According to ML-r²SCAN+rVV10, amorphous aluminum-gallium-sulfur (47 at.% Al, 22 at.% Ga and 31 at.% S) (remark: a learned potential made the glass) has a mass density (ρ) of 3.2 g/cc.
According to ML-r²SCAN+rVV10 with HSE06 band edges, Ta (110)/La-terminated La2SiO5 (010) (X1 oxyorthosilicate type) has a Schottky barrier height for electrons of 1.8 eV.